Values estimated by a neural network for real and hypothetical materials (not simulated directly)

- Y6Mn2Co4O15 in Ima2, #46: ML-r2SCAN shifted to the HSE06 gap predicted onset–gap separation (E_onset − E_gap) 0.184 eV
- Y3MgAlZn4Sn2Te15 in P63: ML-r2SCAN shifted to the HSE06 gap + spin-orbit coupling predicted onset–gap separation (E_onset − E_gap) 0.183 eV